A fitted model's guesses for real and hypothetical materials.

Formula, Space group, System, Theory, Remark, Result
Al1 Co4 Cu1 Fe2, "P4mm, tetragonal", -, ML-DFT (r2SCAN), -, bulk modulus 190 GPa
interface between CrGe and InGaAs2(110), -, -, ML-DFT (r2SCAN), -, interface energy 1.4 J/m²
NbSe2(0001)/Mg2Si(111) stack, -, -, ML-r2SCAN+rVV10, this method failed a lab check, work of separation 0.9 J/m²
interface between ZrGa2 and Ga2AsP(110), -, -, ML-DFT (r2SCAN), -, interface energy 0.9 J/m²
Al8 Ge3 N4, "R-3m, rhombohedral", -, ML-DFT (r2SCAN), -, mean linear thermal expansion at 300 K 8 ppm/K
Ti2CuSi2, Immm, -, ML-DFT (r2SCAN), -, estimated band gap 0.0 eV
"amorphous gallium-silicon-arsenic-sulfur (14 at.% Ga, 7 at.% Si, 26 at.% As and 53 at.% S)", -, -, ML-hybrid DFT (HSE06), a learned potential made the glass, estimated gap without tail states 2.5 eV
BaS, Pnma, K on Ba's site, ML-hybrid DFT (HSE06), further charges may be stable, transition level above valence band (+1/0) 0.2 eV
ScIr3B, Pm-3m, (110) surface, ML-DFT (r2SCAN), -, work function 4.6 eV
a-SiO2/a-HfO2 heterostructure with a ternary oxide interlayer of 75 cation% In and 25 cation% Po, -, -, ML-DFT (r2SCAN), a learned potential made the glass; this method failed a lab check; the HfO2 is largely crystalline, threshold shift -0.44 V
ZnRh2O4(110) covered by BeS(110), -, -, ML-r2SCAN+rVV10 with HSE06 band edges, -, valence offset (film less substrate) -0.2 eV
Al2 Pd3, "P4/mmm, tetragonal", (102) face, ML-DFT (r2SCAN), -, work function 4.7 eV
amorphous Si16.5La10.9Hf7.7O64.9, -, -, ML-r2SCAN+rVV10, a learned potential made the glass, formation energy -3.4 eV/atom
Ba1 Hf2 O5, "C2/m, monoclinic", K-for-Ba substitution, ML-hybrid DFT (HSE06), further charges may be stable, transition level above valence band (+1/0) 0.5 eV
interface between RuAl and 3C-SiC(110), -, -, ML-DFT (r2SCAN), -, interface energy 2.2 J/m²
Be2 Ge3 Si1, "R-3, rhombohedral", "interstitial Ge diffusion, path: the easiest", ML-r2SCAN on a learned potential's paths, -, migration barrier 0.3 eV
Al4 Cr3, "Immm, orthorhombic", -, ML-DFT (r2SCAN), -, mean linear thermal expansion at 300 K 13 ppm/K
MgMoO4(110) covered by BAs(111)B, -, -, ML-r2SCAN+rVV10 with HSE06 band edges, -, valence offset (film less substrate) 4.0 eV
Mg1 Y1 Zn1, "P-62m, hexagonal", (10-10) face, ML-r2SCAN+rVV10, -, surface energy 1.3 J/m2
2L-TaI2Br2, -, -, ML-r2SCAN+rVV10, this method failed a lab check, work of separation 0.21 J/m²
amorphous Sn64Si23Hf13 oxide, -, -, ML-DFT (r2SCAN), a learned potential made the glass, static dielectric constant 12
"crystalline Nb3AuN4 on a ZrO2 substrate, with 2 interfacial O atoms per nm²", -, -, ML-DFT (r2SCAN), a learned potential made the glass; this method failed a lab check, effective work function 4.3 eV
Cu9 Ga2 Sr2 Zn1, "Cmmm, orthorhombic", -, ML-r2SCAN+rVV10, -, bulk modulus 92 GPa
Ge0.7Mg0.3O1.35 in contact with MoSe2 monolayer, -, -, ML-r2SCAN with hybrid band edges, a learned potential made the glass; this method failed a lab check, electron barrier 0.7 eV